Estimated by a model fitted to DFT

wurtzite GaN, nearest-neighbor pair of an Y_Ga substitution and Re substituting for Ga
functional: ML-estimated HSE06
remark: shallow levels aren't counted
transition level above valence band (+1/0): 2.52 eV

4H-SiC in P63mc, vacancy of Si next to interstitial Cu
functional: estimated HSE06
remark: shallow levels aren't counted
transition level above valence band (-2/-3): 2.92 eV

polar orthorhombic HfO2 in Pca21, complex of Nb on the Hf site and Sc on the Hf site
functional: ML-estimated HSE06
defect-pair binding energy for Nb_Hf(-3) + Sc_Hf(-1) → Nb_Hf–Sc_Hf(-4): -0.29 eV